Formula & Symmetry & System & Functional & Remark & Result \\
\hline
KBiCu2Fe2Cl6 & P-3 & - & ML-HSE06 & - & ε$_{∞}$ 3.96 \\
(210)-oriented cubic ZrIr$_{3}$B surface & Pm$\bar{3}$m, no. 221 & - & ML-r2SCAN+rVV10 & - & work function 4.55 eV \\
(110)-oriented cubic KAuSi surface & F$\bar{4}$3m, no. 216 & - & ML-r2SCAN & - & surface formation energy 0.27 J m⁻² \\
triclinic PdC$_{6}$N$_{4}$H$_{8}$Cl$_{2}$ & P$\bar{1}$, no. 2 & boron dopant on a carbon site & ML-r2SCAN+rVV10 with HSE06 band edges & further charges may be stable & ε(+/0) − E$_{v}$ 0.58 eV \\
monoclinic Mn$_{2}$FeO$_{3}$ & P2, no. 3 & neutral vacancy on the manganese sublattice, Mn-rich & ML-r2SCAN+U & - & formation energy 1.61 eV \\
crystalline Zr$_{3}$MoC$_{4}$/a-HfO$_{2}$ & - & - & ML-r2SCAN & a learned potential made the glass & rigid work of separation 1.80 J m⁻² \\
amorphous Hf$_{0.75}$Y$_{0.13}$Ta$_{0.12}$O$_{1.995}$ & - & - & ML-r2SCAN+rVV10 & a learned potential made the glass & mass density (ρ) 8.85 g/cc \\
PbTiO$_{3}$/NaNbO$_{3}$ heterostructure grown on SrTiO$_{3}$(001) & - & - & an ML model of a dielectric-dependent hybrid + spin-orbit coupling & this method failed a lab check & barrier height for holes going from PbTiO$_{3}$ to NaNbO$_{3}$ 1.28 eV \\
AlN(11$\bar{2}$0)/SrF$_{2}$(111) & - & - & ML-r2SCAN+rVV10 with HSE06 band edges & - & barrier height for holes going from AlN to SrF$_{2}$ 4.10 eV \\
triclinic AlGe$_{4}$CN$_{5}$ & P1, no. 1 & for T = 300 K & ML-r2SCAN & - & lattice contribution to thermal conductivity in the isotopically pure limit 115 W m⁻¹ K⁻¹ \\
Al with Hg in solid solution (650 K) & - & - & ML-r2SCAN & - & free energy of grain boundary segregation -0.43 eV \\
cubic SrCa$_{4}$HoP$_{9}$Pt & F$\bar{4}$3m, no. 216 & - & ML-r2SCAN & without LO-TO splitting & highest-frequency Γ mode without LO–TO splitting 447 cm^-1 \\
Na2BiSbSe4 & Imma & - & ML-r2SCAN+rVV10 & - & direction-averaged phonon thermal conductivity of the isotopically pure crystal at room temperature from the Boltzmann transport equation with r2SCAN 1.20 W m⁻¹ K⁻¹ \\
rhombohedral CdInSbTe & R3m, no. 160 & carbon dopant on an antimony site & ML-DD-RSH-CAM & further charges may be stable & ε(0/-) − E$_{v}$ 0.00 eV \\
orthorhombic cobalt sulfate & Pnma, no. 62 & - & ML-r2SCAN+U & without LO-TO splitting & highest-frequency Γ mode without LO–TO splitting 1239 cm^-1 \\
1L InSe/AuIn$_{2}$(111) interface & - & - & ML-r2SCAN+rVV10 with HSE06 band edges & this method failed a lab check & n-type barrier height 0.20 eV \\